Learned estimates of DFT results for materials that may not exist

We ran ML-r²SCAN+rVV10 on Ir(001) on top of Ta2B(101) (remark: this method failed a lab check) and found that its W_sep is 5.96 J/m^2.
When the (001) surface of HfTaNb (space group Imma) is calculated with ML-r²SCAN, the WF is 3.62 eV.
We ran ML-r²SCAN on V2NdTbO8 (space group P4_2/nbc) (remark: 4f levels left out) and found that its estimated bandgap energy is 3.23 eV.
We ran ML-r²SCAN on CoPrH2S2 (space group P-6m2) and found that its hole mass is 1.37 m_e.
We ran ML-r²SCAN on Ca3Cr2Sn3B6S21 (space group P-1) and found that its average electron effective mass is 3.8 m_e.
We ran ML-r²SCAN on Ga2MoO6 (space group P63/mcm) and found that its G-modulus is 93 GPa.
We ran ML-r²SCAN on the V_B^× defect in SnB2S4 (space group Cccm) (B-rich) and found that its defect formation energy is 3.28 eV.
When antimonene monolayer in contact with Ga(010) is calculated with ML-r²SCAN+rVV10, the unrelaxed interfacial cleavage energy is 0.97 J/m^2.
We ran ML-r²SCAN on amorphous As72La19Ta9 oxide (remark: a learned potential made the glass) and found that its estimated bandgap energy with band tails included is 3.51 eV.
When ZrMgO3 (space group R3c) is calculated with ML-HSE, the ε∞ is 3.78.
We ran ML-r²SCAN on PtNi2CoFe2 (space group Cmmm) and found that its formation enthalpy is -0.16 eV per atom.
We ran ML-r²SCAN+rVV10 on InS (space group C2/m) (remark: without LO-TO splitting) and found that its maximum zone-center phonon frequency (no LO-TO splitting) is 314 cm^-1.
When Fr2S2 (space group Immm) is calculated with ML-r²SCAN+rVV10 (remark: without LO-TO splitting), the maximum zone-center phonon frequency (no LO-TO splitting) is 486 cm^-1.
We ran ML-r²SCAN on Al4Na2KH15 (space group P2_1) and found that its estimated bandgap energy is 4.54 eV.
We ran ML-HSE06+SOC on the junction between Al0.25Ga0.75As0.25P0.75 and AlAs0.5P0.5, pseudomorphic on GaP(110) (remark: this method failed a lab check) and found that its conduction band offset of AlAs0.5P0.5 with respect to Al0.25Ga0.75As0.25P0.75 is -0.45 eV.
We ran ML-r²SCAN on Ga2Au2Mg2Sr(11-26) (space group R-3m) and found that its surface formation energy is 0.89 J/m^2.